{"formula": "Ca5Se3O14", "sg": "P43212", "xc": "ML-DFT-r2SCAN", "estimated minimum direct band gap [eV]": 3.27}
{"formula": "SrMg(SO4)2", "sg": "P-3", "xc": "ML-DFT-r2SCAN", "estimated minimum direct band gap [eV]": 7.07}
{"formula": "gadolinium hafnium lead oxide (Gd2HfPbO6)", "sg": "P21/c", "xc": "ML-r²SCAN+U+rVV10", "estimated minimum direct band gap [eV]": 3.40}
{"formula": "Mo5O14Br2", "sg": "Cm", "xc": "ML-DFT-HSE06", "estimated minimum direct band gap [eV]": 1.85}